## InSiS glass (atomic ratio In:Si:S = 30:13:57)
ML-r2SCAN+rVV10 results
remark: a learned potential made the glass
formation energy relative to the pure elements: -0.6 eV atom⁻¹

## β-In₀.₂₅Ga₁.₇₅O₃/β-Al₁.₅In₀.₅O₃, coherently strained to (010)-oriented β-In₀.₂₅Ga₁.₇₅O₃
an ML model of a dielectric-dependent hybrid+SOC results
remark: this method failed a lab check
valence band lineup (first layer measured from the second layer): 0.2 eV

## Li₃Sr₃P₁₁ in P1, #1
ML-r2SCAN and r2SCAN+rVV10 results
static dielectric constant ε_0: 14

## ZnNb₁₄Ta(111) in P4/mmm, #123
ML-r2SCAN+rVV10 results
surface formation energy: 2.7 J/m²

## TiNbO3N in P21, N vacancy, in the growth that favours it most
ML-r2SCAN with HSE06 band edges results
remark: further charges may be stable
defect formation energy with E_F halfway between the VBM and CBM: 0.0 eV

## Ti3In2Sn33Mo12 in I4/mmm, Sn migration by the vacancy mechanism, path: the easiest
ML-r2SCAN on a learned potential's paths results
migration barrier E_m: 0.7 eV

## Zr₄H₄BrCsN₂O₃(001) in P2₁/c, #14, from the bulk band edges
ML-r2SCAN+rVV10 results
ionisation energy: 4.4 eV

## amorphous Si28N33C33H6 at 2.252 g/cm³
ML-r2SCAN+rVV10 results
remark: a learned potential made the glass
Young's modulus: 154 GPa